Q: What does ML-r²SCAN give for Ba2InGa in P4/mmm?
A: The shear modulus is 17.0 GPa.

Q: What does ML-r²SCAN give for Sc6Zn5CrSnRh11 in P21/m?
A: The formation energy is -0.79 eV per atom.

Task: estimate the ML-r²SCAN result for LaCo2Ga in R-3m.
Answer: plasma frequency 3.50 eV

Q: What does ML-r²SCAN give for UAl2Fe9Ge4 in P-1?
A: The plasma frequency is 2.36 eV.

Task: estimate the ML-r2SCAN+rVV10 result for the (21-30) surface of Ge6SiO8 in P63mc.
Answer: surface energy 0.49 J/m²

Q: What does ML-r2SCAN+rVV10 with HSE06 band edges give for P42/mnm RuO2(110) on R-3m Sr3V2O8(01-15) (remark: this method failed a lab check)?
A: The electron barrier is 2.63 eV.

Q: What does ML-r2SCAN with HSE06 band edges give for a Sc dopant on a Cd site (Sc(Cd)) in CuCdGaS3 in Cm (under the most favorable growth conditions for the defect) (remark: further charges may be stable)?
A: The formation energy with Fermi level in mid gap is 1.01 eV.

Task: estimate the ML-r²SCAN result for amorphous SiMgTiOxNy (Si:Mg:Ti = 47:42:11, O:N = 71:29) (remark: a learned potential made the glass).
Answer: predicted gap with tail states 2.37 eV

Q: What does ML-r²SCAN give for In3GeO6 in Cmc21?
A: The phonon-limited resistivity at 300 K is 29.0 μΩ cm.

Task: estimate the ML-r²SCAN result for Ta2B2C in R-3m.
Answer: bulk modulus 314 GPa

Task: estimate the ML-r2SCAN+U+rVV10 and HSE06 result for BaNd2CuO5 in Pnma.
Answer: electronic permittivity 4.33

Q: What does ML-r²SCAN give for the W3As4(001) surface in I4/mmm?
A: The work function is 4.90 eV.

Q: What does ML-RPBE give for the CeRhAl4Si2(001) surface in P4/mmm?
A: The adsorption energy of O by RPBE is -1.49 eV.

Task: estimate the ML-r2SCAN+rVV10 result for BaBi2Au3 in Fm-3m.
Answer: shear modulus 13.9 GPa

Task: estimate the ML-r²SCAN result for amorphous Ge75Al16Si9 oxynitride with 41% N (remark: a learned potential made the glass).
Answer: static dielectric constant 9.2

Task: estimate the ML-HSE06 with spin–orbit coupling result for In0.5Ga0.5P/AlAs0.0625Sb0.9375 on GaAs(001) (remark: this method failed a lab check).
Answer: hole barrier from the first layer into the second -1.12 eV